According to ML-r2SCANh, NaLiUO4 [Cmm2] has an electronic permittivity of 3.57.
According to ML-r2SCAN with hybrid band edges, amorphous Be0.7La0.3O1.15 on monolayer MoS2 (remark: a learned potential made the glass; this method failed a lab check) has an electron barrier of 3.75 eV.
According to ML-r²SCAN, Ti3MnNi2Ga3 [P-62m] has a formation energy of -0.45 eV/atom.
According to ML-r²SCAN, the (101) surface of ZnGa4As4S [Ibam] has an ionization potential of 5.25 eV.
At the ML-r2SCAN+rVV10 level, Cu3SeS2 (106) [P42/mmc] shows a surface energy of 0.58 J/m2.
According to ML-r²SCAN, Ni4ZnSi [Pmc21] has a bulk modulus of 202 GPa.
According to ML-r²SCAN, Y2HfMo2In4 [P21/c] has an estimated band gap of 0.00 eV.
At the ML-r2SCAN+rVV10 with HSE06 band edges level, the interface between Mg(0001) and TiO2-ended BaTiO3(001) shows an electron barrier of -0.17 eV.